Neural-network predictions for real and hypothetical materials

strontium telluride (Fm-3m), strontium-site vacancy, in the growth that favours it most by ML-r2SCAN+rVV10 with HSE06 band edges (remark: further charges may be stable) → formation energy (E_F = E_g/2) 1.14 eV
NaBr(110) grown on Mg2GeO4(110) by ML-r2SCAN+rVV10 (remark: this method failed a lab check) → ideal work of separation 1.06 J m-2
CdTe(001) contacted by PtGe by ML-r2SCAN with HSE06 band edges (remark: this method failed a lab check) → Schottky barrier Φ_n 0.42 eV
ScRu2Si (Fm-3m), V_Ru migration, path: the easiest by ML-r2SCAN on a learned potential's paths → migration barrier E_m 2.23 eV
ZrTe3(001)/NaN3(01-12) interface by ML-r2SCAN+rVV10 with HSE06 band edges (remark: this method failed a lab check) → Schottky barrier Φ_n 4.27 eV
NiSi2(110) grown on Bi2MoO6(120) by ML-r2SCAN+rVV10 (remark: this method failed a lab check) → ideal work of separation 1.06 J m-2
Mg3BeTe4 (Pmn21) by ML-hybrid DFT (HSE06) → predicted VBM–CBM gap 3.40 eV
amorphous Si48Na33Al19 oxide by ML-r2SCAN+rVV10 (remark: a learned potential made the glass) → formation energy per atom -2.88 eV per atom
monolayer antimonene on Bi(0001) by ML-r2SCAN+rVV10 → rigid work of separation 0.31 J m-2
Ba2CrRuO6 (Fm-3m) by ML-DFT (r2SCAN) (remark: without LO-TO splitting) → highest Γ-point phonon frequency 711 cm^-1
Cu2TiTe4 (P-3m1) by ML-DFT (r2SCAN) → shear modulus μ 11.1 GPa
a-ZrFeAu (atomic ratio Zr:Fe:Au = 82:12:6) by ML-DFT (r2SCAN) (remark: a learned potential made the glass) → density 7.24 g cm⁻³